Estimates for ideal, clean interfaces

Task: estimate the surrogate r²SCAN+rVV10 result for cubic cobalt aluminide (110) on rhombohedral strontium nitride iodide (10-14) (remark: this method failed a lab check: work of separation).
Answer: interfacial work of separation 0.7 J/m2

Q: What does surrogate r²SCAN+rVV10 give for tetragonal NbPd3(101) on tetragonal Ta3B2(100)?
A: The interfacial work of separation is 5.4 J/m2.